Approximate values from a learned model for known or invented materials

Gd$_{3}$CuO$_{6}$ (Cmmm, orthorhombic)
functional: ML-HSE06
predicted energy gap: 2.08 eV

NaScGeS$_{4}$ (Amm2, orthorhombic)
functional: ML-HSE06 with spin-orbit coupling
predicted energy gap: 2.81 eV

TlYMn$_{2}$O$_{6}$ (Imm2, orthorhombic)
functional: ML-HSE06
predicted energy gap: 0.00 eV

Hg2AlSbS2 (Pnma)
functional: ML-HSE06
predicted energy gap: 0.76 eV

Ge$_{2}$SiS$_{4}$ (P2$_{1}$/c, monoclinic)
functional: ML-HSE06
predicted energy gap: 2.99 eV

trigonal Ho$_{9}$NaSi$_{6}$O$_{26}$ (P3)
functional: ML-HSE06
remark: 4f levels left out
predicted energy gap: 6.45 eV

Tl$_{4}$ZrO$_{4}$ (P$\bar{1}$, triclinic)
functional: ML-HSE06
predicted energy gap: 2.29 eV

Al3InSb2As2 (P2)
functional: ML-HSE06+D3
predicted energy gap: 1.54 eV

Ba2UN3 (Cmme)
functional: ML-HSE06
predicted energy gap: 0.36 eV

MgI(SeO$_{3}$)$_{2}$ (P222$_{1}$, orthorhombic)
functional: ML-HSE06
predicted energy gap: 2.75 eV

AgCuI$_{6}$ (P$\bar{1}$, triclinic)
functional: ML-HSE06
predicted energy gap: 1.05 eV

C$_{12}$H$_{14}$AgF$_{6}$N$_{6}$Bi (C2/c, monoclinic)
functional: ML-HSE06
predicted energy gap: 3.48 eV

N$_{16}$H$_{12}$O$_{2}$Zn (P$\bar{1}$, triclinic)
functional: ML-HSE06
predicted energy gap: 5.22 eV

K$_{3}$Rb$_{3}$Mg$_{3}$HgBr$_{14}$ (P2$_{1}$2$_{1}$2$_{1}$, orthorhombic)
functional: ML-HSE06
predicted energy gap: 3.53 eV

K$_{2}$Cr$_{12}$Ga$_{3}$AgS$_{24}$ (Pm, monoclinic)
functional: ML-HSE06
predicted energy gap: 2.01 eV

Co$_{9}$GeF$_{20}$ (C2/m, monoclinic)
functional: ML-HSE06
predicted energy gap: 4.20 eV

Mn2TeSe3 (Cm)
functional: ML-HSE06
predicted energy gap: 0.00 eV

H$_{8}$C$_{13}$Cl$_{2}$O (C2/c, monoclinic)
functional: ML-HSE06 with spin-orbit coupling
predicted energy gap: 3.47 eV

Cs$_{2}$Yb$_{2}$BiP (P4mm, tetragonal)
functional: ML-HSE06
predicted energy gap: 1.45 eV

CuIn3Si2Te2 (P-4m2)
functional: ML-HSE06+D3
predicted energy gap: 0.77 eV

Si$_{8}$H$_{7}$Br$_{2}$TiO (P$\bar{1}$, triclinic)
functional: ML-HSE06
predicted energy gap: 1.95 eV

Ba$_{3}$Al$_{4}$O$_{12}$ (Im$\bar{3}$m, cubic)
functional: ML-HSE06
predicted energy gap: 0.93 eV

BaOsCl$_{6}$ (P$\bar{4}$2m, tetragonal)
functional: ML-HSE06
predicted energy gap: 1.72 eV

Ba$_{16}$Mo$_{15}$O$_{48}$Np (P$\bar{1}$, triclinic)
functional: ML-HSE06
predicted energy gap: 0.80 eV

Sc4Se3S3 (I-4m2)
functional: ML-HSE06
predicted energy gap: 1.50 eV

RbUCl$_{6}$ (R$\bar{3}$m, rhombohedral)
functional: ML-HSE06
predicted energy gap: 3.40 eV

ScTc$_{2}$Sn$_{3}$F$_{19}$ (I4/mmm, tetragonal)
functional: an ML model of an optimally tuned hybrid with spin-orbit coupling
predicted energy gap: 5.49 eV

LiVO$_{3}$ (P2$_{1}$, monoclinic)
functional: ML-DD-RSH-CAM
predicted energy gap: 7.07 eV

C$_{16}$H$_{14}$BeN$_{6}$S$_{4}$ (P$\bar{1}$, triclinic)
functional: ML-HSE06
predicted energy gap: 2.72 eV

K$_{2}$PdTe$_{3}$O$_{12}$ (R$\bar{3}$m, rhombohedral)
functional: ML-HSE06
predicted energy gap: 2.88 eV

Rb$_{5}$UVTe$_{5}$Se$_{2}$ (I$\bar{4}$, tetragonal)
functional: ML-HSE06
predicted energy gap: 1.64 eV

Cs$_{3}$RbTe (Pm$\bar{3}$m, cubic)
functional: ML-HSE06
predicted energy gap: 0.00 eV